{"formula": "orthorhombic CsHfO(AsO4)", "sg": "Pna2_1", "xc": "ML-r2SCAN meta-GGA", "effective hole mass [m0]": 5.4}
{"formula": "monoclinic C7H10O4S2", "sg": "Cc", "xc": "ML-r2SCAN+rVV10", "effective hole mass [m0]": 8.5}
{"formula": "cubic Cs2KYbBr6", "sg": "Fm-3m", "xc": "ML-r2SCAN+rVV10", "effective hole mass [m0]": 3.3}
{"formula": "monoclinic AgGeSbSe3", "sg": "P2_1/m", "xc": "ML-r2SCAN+rVV10", "effective hole mass [m0]": 0.44}
{"formula": "Tb2Y2Hf2Se5S5", "sg": "P-1", "case": "carriers: holes", "xc": "ML-HSE06 with spin-orbit coupling where it matters, averaged at 300 K, over all directions", "⟨mh*⟩ (HSE06) [m0]": 0.61}
{"formula": "C14H16O4S", "sg": "P-1", "xc": "ML-r2SCAN+rVV10", "effective hole mass [m0]": 10.6}
{"formula": "orthorhombic Ba2Ca2Sb6O19", "sg": "Pmm2", "xc": "ML-r2SCAN meta-GGA", "effective hole mass [m0]": 3.5}
{"formula": "orthorhombic CsTiVF6", "sg": "Imma", "xc": "ML-r2SCAN meta-GGA", "effective hole mass [m0]": 9.3}
{"formula": "triclinic Zr2Ti3Cr3Sb2O20", "sg": "P-1", "xc": "ML-r2SCAN+U", "effective hole mass [m0]": 7.7}
{"formula": "tetragonal Ba2Mg7F18", "sg": "P4/mmm", "xc": "ML-r2SCAN meta-GGA", "effective hole mass [m0]": 8.3}
{"formula": "triclinic BaB17H10OF", "sg": "P-1", "xc": "ML-r2SCAN+rVV10", "effective hole mass [m0]": 8.7}
{"formula": "SrSi4P6", "sg": "P3121", "xc": "ML-r2SCAN meta-GGA", "effective hole mass [m0]": 0.92}
{"formula": "Nd3HoZr4O14", "sg": "R-3m", "xc": "ML-r2SCAN meta-GGA", "effective hole mass [m0]": 1.59}
{"formula": "orthorhombic BaErAgSe3", "sg": "Cmcm", "xc": "ML-r2SCAN meta-GGA", "effective hole mass [m0]": 0.63}
{"formula": "monoclinic Mn2TcTe3As3O18", "sg": "C2/c", "xc": "ML-r2SCAN+U", "effective hole mass [m0]": 10.7}
{"formula": "triclinic C5H3N3BS", "sg": "P-1", "xc": "ML-r2SCAN+rVV10", "effective hole mass [m0]": 4.3}